Surrogate-model predictions

Formula	Theory	Remark	Work of separation W_sep [J/m²]
Ni(001) in contact with NaTaO3(120)	estimated r²SCAN+rVV10	this method failed a lab check: a work of adhesion's change between two substrates	1.31
Pm-3m SrMg(111) on P63/m Ba4Ta2O9(0001)	estimated r²SCAN+rVV10	this method failed a lab check: work of separation	1.05
Ir2Si(010) with a LaPt2(110) overlayer	estimated r²SCAN+rVV10	-	3.66
CuPd(110) in contact with HfSi2(111)	estimated r²SCAN+rVV10	this method has passed no lab check, and failed one on pairs that react	3.72